Rough figures, taken from calculations and perturbed at random

When Zn at a site normally held by Ga in the first coordination shell of an empty Ga lattice site in cubic GaSb is calculated with approximate HSE06 (remark: the host may rearrange around Zn_Ga–v_Ga(0)), the neutral binding energy is 0.45 eV.
When sulfur on the oxygen site beside lanthanum substituting for hafnium in monoclinic HfO2 is calculated with approximate HSE06 (remark: La_Hf–S_O(+5) may not be converged; the host may rearrange around La_Hf–S_O(+5); the host may rearrange around S_O(+6); S_O(+6) may not be converged; a level of La_Hf–S_O may be missing), the stabilization energy of the pair in La_Hf(-1) + S_O(+6) → La_Hf–S_O(+5) is 2.21 eV.